monoclinic ordered Hg₀.₄Zn₀.₆O in P2₁, monoclinic | ML-r2SCAN | static dielectric constant: 11.3